Neural-network predictions for known or invented materials

Calculations on Zn4NiAg3 (space group P4/mmm) with ML-DFT-r2SCAN yield a wavelength of the dip in R(λ) of 513 nm. With ML-DFT-r2SCAN, we obtain for Zr₃Ir₄P₄ (space group Immm, #71) a wavelength of the dip in R(λ) of 595 nm. With ML-DFT-r2SCAN, we obtain for ScVRh₄Ga₂ (space group P4/mmm, #123) a wavelength of the dip in R(λ) of 515 nm. With ML-DFT-r2SCAN, we obtain for Ba₂BPt₃Al₄ (space group P-4m2, #115) a wavelength of the dip in R(λ) of 516 nm. With ML-DFT-r2SCAN, we obtain for Sc₄C₅ (space group C2/m, #12) a wavelength of the dip in R(λ) of 528 nm. With ML-DFT-r2SCAN, we obtain for PtZnSn (space group F-43m, #216) a wavelength of the dip in R(λ) of 451 nm. Calculations on SrPtCu (space group Pnma) with ML-DFT-r2SCAN yield a wavelength of the dip in R(λ) of 534 nm. With ML-DFT-r2SCAN, we obtain for Al₂Co₂SiGeC (space group R-3m, #166) a wavelength of the dip in R(λ) of 462 nm. With ML-DFT-r2SCAN, we obtain for Hf₃Ru₂Cu (space group P4/mmm, #123) a wavelength of the dip in R(λ) of 391 nm. Calculations on TeIrO₄ (space group I4₁md, #109) with ML-r²SCAN+U yield a wavelength of the dip in R(λ) of 555 nm. Calculations on Ba₂Pt₄VAs₃ (space group P-4m2, #115) with ML-DFT-r2SCAN yield a wavelength of the dip in R(λ) of 536 nm. Calculations on Bi₂HfSe₄ (space group Cmmm, #65) with ML-DFT-r2SCAN yield a wavelength of the dip in R(λ) of 640 nm. Calculations on Y₆Ge₂BiTe₃ (space group C2/m, #12) with ML-r²SCAN+rVV10 yield a wavelength of the dip in R(λ) of 483 nm. With ML-DFT-r2SCAN, we obtain for Ni2AlSi (space group Cmcm) a wavelength of the dip in R(λ) of 519 nm. With ML-DFT-r2SCAN, we obtain for Y₃MgIr₂PtZn₂ (space group Amm2, #38) a wavelength of the dip in R(λ) of 488 nm. With ML-DFT-r2SCAN, we obtain for PtGaGe (space group F-43m) a wavelength of the dip in R(λ) of 515 nm.